Estimated by a model fitted to DFT

ML-predicted r2SCAN+rVV10 predicts that ruthenium diboride (110) (Pmmn) on top of Ti2GaC (0001) (P6_3/mmc) has a work of separation per unit area of 5.59 J/m^2. ML-predicted r2SCAN+rVV10 gives ErAuSn (110) (F-43m) on top of scandium(III) telluride (001) (Fddd) a work of separation per unit area of 1.32 J/m^2. ML-predicted r2SCAN+rVV10 predicts that vanadium dihydride (111) (Fm-3m) on top of trimolybdenum silicide (100) (Pm-3n) has a work of separation per unit area of 2.98 J/m^2. ML-predicted r2SCAN+rVV10 predicts that gallium (100) (Cmce) on top of aluminum (111) (Fm-3m) has a work of separation per unit area of 1.42 J/m^2. ML-predicted r2SCAN+rVV10 predicts that molybdenum mononitride (10-10) (P6_3mc) on top of NdPt2 (100) (Fd-3m) has a work of separation per unit area of 3.42 J/m^2. ML-predicted r2SCAN+rVV10 predicts that zinc sulfide (0001)B (P6_3mc) on top of strontium nitride bromide (0001) (R-3m) has a work of separation per unit area of 0.26 J/m^2. ML-predicted r2SCAN+rVV10 predicts that the vanadium (110)–tantalum nitride (001) (rock salt structure) interface (remark: this method has passed no lab check, and failed one on pairs that react) has an interface separation energy of 3.94 J/m^2. ML-predicted r2SCAN+rVV10 predicts that nickel germanide (001) (Pnma) on top of TiGa3 (001) (I4/mmm) has a work of separation per unit area of 2.61 J/m^2. ML-predicted r2SCAN+rVV10 predicts that BaB2Se6 (001) (Cmce) on top of copper indium sulfide (110) (I-42d) has a work of separation per unit area of 0.33 J/m^2. ML-predicted r2SCAN+rVV10 predicts that ruthenium (10-11) (P6_3/mmc) on top of YMg (110) (Pm-3m) has a work of separation per unit area of 3.66 J/m^2. ML-predicted r2SCAN+rVV10 gives niobium diantimonide (20-1) (C2/m) on top of rubidium hexachlorostannate (100) (Fm-3m) (remark: this method failed a lab check: work of separation) a work of separation per unit area of 0.22 J/m^2. ML-predicted r2SCAN+rVV10 gives the cerium (111)–Ti-terminated calcium titanate (010) (orthorhombic perovskite structure) interface (remark: this method failed a lab check: a work of adhesion's change between two substrates) an interface separation energy of 2.27 J/m^2.